ML estimates for real and hypothetical materials.

LaAl3O6 [R-3] by ML-r²SCAN → cohesive energy 6.51 eV/atom
Sb<sub>4</sub>S<sub>6</sub>I [C2/m, No. 12] by ML-r²SCAN+rVV10 → states at Fermi level 0.229 per eV per atom
Y5Ru2Ga [I4/mcm] by ML-r²SCAN → plasmonic quality −ε1/ε2 at 633 nm 0.14
Am<sub>2</sub>ZnSbTe<sub>7</sub> [Imma, No. 74] by ML-r²SCAN+U → formation energy with spin-orbit coupling -0.76 eV/atom
Y<sub>9</sub>Ti<sub>2</sub>Si<sub>9</sub>Ge<sub>6</sub>Ir<sub>6</sub> [Cmcm, No. 63] by ML-r²SCAN → elastic constant (C11) 230 GPa
Sn<sub>2</sub>Pt<sub>2</sub>Ru [P2<sub>1</sub>/m, No. 11] by ML-r²SCAN → mean sound speed 2.08 km/s
YScSe<sub>4</sub> [Cm, No. 8] by ML-r²SCAN → highest longitudinal phonon frequency at gamma 291 cm-1
Hf<sub>2</sub>S<sub>3</sub> [P2<sub>1</sub>/m, No. 11] by ML-r²SCAN → bulk over shear modulus 1.75
NiLa<sub>6</sub>Si<sub>2</sub>Te<sub>14</sub> [Imm2, No. 44] by ML-r²SCAN shifted to the HSE06 gap → efficiency of an ideal solar cell 0.5 μm thick by direct absorption 23.8 %
MgLiSb [F-43m, No. 216], (110) surface plane by ML-r²SCAN → tensile surface stress averaged over directions 0.23 N/m
ZnSi(SbO3)2 [R-3] by ML-r²SCAN → vibrational free energy (50 K) 70.2 meV/atom
Pt<sub>2</sub>Ba<sub>5</sub>Ge [I4/mcm, No. 140] by ML-r²SCAN → interband ε2 (0.75 eV) 24.7
ZnRu<sub>3</sub>Zr<sub>8</sub> [P422, No. 89] by ML-r²SCAN → interband ε2 (1 eV) 49.8
CaY5Cu2S7 [I4mm] by ML-r²SCAN → absorption of a small sphere in water (400 to 700 nm) 24.1 μm²/μm³
V<sub>3</sub>ScHf<sub>2</sub>N<sub>2</sub> [Cmmm, No. 65] by ML-r²SCAN (remark: probably metallic, and in good metals electrons carry most of the heat) → minimum lattice thermal conductivity 1.25 W/(m K)
Pa<sub>2</sub>ZnSr<sub>3</sub>O<sub>9</sub> [P-3m1, No. 164] by ML-r²SCAN → cohesive energy with spin-orbit coupling 6.22 eV/atom
Hf<sub>2</sub>Ga<sub>2</sub>NaN<sub>5</sub> [P3m1, No. 156] by ML-r²SCAN shifted to the HSE06 gap → refractive index at 589 nm 2.60
YbRbGe<sub>5</sub>Se<sub>4</sub> [P6<sub>3</sub>/mmc, No. 194] by ML-r²SCAN+rVV10 → wavelength (dip in reflectance) 628 nm
Y<sub>2</sub>Zn<sub>2</sub>Ca [I4/mmm, No. 139] by ML-r²SCAN → interband ε2 (5 eV) 4.77
C<sub>7</sub>H<sub>5</sub>Cl<sub>2</sub>N<sub>3</sub> [P-1, No. 2] by ML-r²SCAN+rVV10 → distance to the next conduction band 0.05 eV
Ni<sub>2</sub>In<sub>2</sub>BaP<sub>5</sub> [Pnma, No. 62] by ML-r²SCAN → spin polarisation at Fermi level 9 %
Rb<sub>2</sub>AsPaO<sub>6</sub> [Fm-3m, No. 225] by ML-r²SCAN shifted to the HSE06 gap → refractive index at 589 nm 2.07
PdNi<sub>4</sub>Mg<sub>3</sub>Hf [C2/m, No. 12] by ML-r²SCAN → permittivity at 633 nm (ε2) 17.9
C<sub>11</sub>H<sub>15</sub>N<sub>5</sub>O<sub>2</sub> [P-1, No. 2] by ML-r²SCAN+rVV10 → distance to the next conduction band 0.06 eV
NiBr<sub>2</sub>O<sub>6</sub> [P2<sub>1</sub>, No. 4] by ML-r²SCAN and HSE06 → largest longitudinal e 0.62 C/m²
TiGaBiSrO<sub>6</sub> [R3, No. 146] by ML-r²SCAN+U and HSE06 → largest longitudinal g 58 mV m/N
La<sub>6</sub>AsSe<sub>2</sub>S<sub>3</sub> [C2/m, No. 12] by ML-r²SCAN+rVV10 → resistivity times mean free path 20.2 ×10⁻¹⁶ Ω m²
B<sub>3</sub>N<sub>3</sub>H<sub>2</sub> [P2<sub>1</sub>/m, No. 11] by ML-r²SCAN+rVV10 shifted to the HSE06 gap → estimated onset above band gap 0.314 eV
LaYAsSb [R3m] by ML-r²SCAN+rVV10 → permittivity at 633 nm (ε2) 8.8
YLa<sub>5</sub>P<sub>6</sub> [C2/m, No. 12] by ML-r²SCAN+rVV10 → elastic constant (C33) 133 GPa
In<sub>3</sub>La<sub>3</sub>Se<sub>4</sub>S<sub>2</sub> [Cmcm, No. 63] by ML-HSE06 → estimated band gap with spin-orbit coupling 1.13 eV
LaIrIn [Pnma] by ML-r²SCAN → lowest plasma frequency 2.45 eV